tetragonal TaCrPd$_{2}$ [P4/mmm, No. 123]
functional: ML-DFT (r2SCAN)
daylight through a 10 nm film: 16.8 %